# Predictions of a model fitted to DFT for real and hypothetical materials (not simulated directly)

Calculations on tetragonal NaMg3(HPO4)2(PO4) (I4_1/a) with ML-HSE06 yield a predicted band-gap energy of 7.43 eV. Calculations on rhombohedral Y4Sn2GeAs2Pd5 (R3) with ML-r2SCAN, quasi-harmonic to first order yield a r2SCAN-calculated average linear thermal expansivity at room temperature of 11.6 ppm/°C. With an ML model of a learned potential, we obtain for Te41Se33Si21As5 glass a specific mass of 4.15 g/cm3. Calculations on the a-SiO2/a-HfO2 interface with Pm–Ta oxide interlayer (cation ratio 75:25) with ML-r2SCAN (remark: a learned potential made the glass; this method failed a lab check; the HfO2 is largely crystalline) yield a threshold-voltage change (ΔV_TH) of -0.401 V. With ML-r2SCAN, we obtain for monoclinic Ac2CaGeO6 (31-1) (C2/m) an ionization potential of 5.59 eV. Calculations on tetragonal CuInGa4Te8 (P-42m) with ML-r2SCAN+rVV10 yield a formation energy of -0.36 eV per atom. Calculations on tetragonal SrAl4Sb2O12 (110) (I4/m) (from the bulk band edges) with ML-r2SCAN yield an ionization potential of 6.26 eV. Calculations on Mg3ZnF8 (Pmmn) with ML-r2SCAN yield an orientation-averaged linear expansion coefficient α(300 K) of 12.4 ppm/°C. Calculations on triclinic MgZn5O6 (P-1) (at a temperature of 300 K) with ML-r2SCAN yield an isotopically pure lattice thermal conductivity of 14.7 W/(m·K). With ML-r2SCAN with hybrid band edges, we obtain for the single-layer WS2–amorphous ZrO2 interface (remark: a learned potential made the glass; this method failed a lab check) a conduction band offset (ZrO2 relative to WS2) of 1.41 eV. Calculations on Mn3Ta on amorphous SiO2 with ML-r2SCAN (remark: a learned potential made the glass) yield a rigid work of separation of 1.92 J m⁻². Calculations on Al2O3-La2O3-SiO2 glass (26.1 mol% SiO2 and 19.1 mol% La2O3, balance Al2O3) with an ML model of a learned potential yield a specific mass of 3.74 g/cm3. With ML-r2SCAN, we obtain for non-crystalline Co60B34Y6 (remark: a learned potential made the glass) a gravimetric density of 7.44 g/cm3. With ML-r2SCAN, we obtain for cubic Ti3Si (Pm-3n) a shear modulus of 67 GPa. With ML-r2SCAN, we obtain for IrY on amorphous HfSiO4 (remark: a learned potential made the glass) a rigid work of separation of 2.10 J m⁻². Calculations on amorphous Sn0.8Hf0.2O1.22N0.52 on monolayer MoTe2 with ML-r2SCAN with hybrid band edges (remark: a learned potential made the glass; this method failed a lab check) yield a conduction band offset (Sn0.8Hf0.2O1.22N0.52 relative to MoTe2) of -0.44 eV. Calculations on amorphous As35Ge39Se26 with ML-r2SCAN (remark: a learned potential made the glass) yield a static relative permittivity ε_r of 18.8. Calculations on O substituting for As in rhombohedral ZnGa4As4S (R3m) with ML-r2SCAN with HSE06 band edges (remark: further charges may be stable) yield an E(+1/0) - E_VBM of 1.16 eV. With ML-r2SCAN+rVV10 with HSE06 band edges, we obtain for a film of Rh(110) on NdCuS2(011) (remark: this method failed a lab check; 4f levels left out) an n-type SBH of 1.04 eV. Calculations on non-crystalline Nb79B21 with ML-r2SCAN (remark: a learned potential made the glass) yield a gravimetric density of 7.81 g/cm3. Calculations on the GaSb–HgTe heterointerface, pseudomorphic on GaSb(001) with ML-HSE06 with spin–orbit coupling (remark: this method failed a lab check) yield a conduction-band edge of HgTe above that of GaSb of -0.66 eV. With ML-r2SCAN, we obtain for MoP on CdSe(000-1) a specific interface energy γ_i of 1.23 J m⁻². Calculations on tetragonal CeAuGa3 (001) (I4mm) with ML-r2SCAN+rVV10 yield a surface energy σ of 1.42 J m⁻². Calculations on Tb substituting for Ba in orthorhombic BaZn2O3 (Immm) (Δμ at the growth limit of lowest defect ΔH_f) with ML-r2SCAN with HSE06 band edges (remark: further charges may be stable) yield a defect formation energy at mid-gap of 1.10 eV.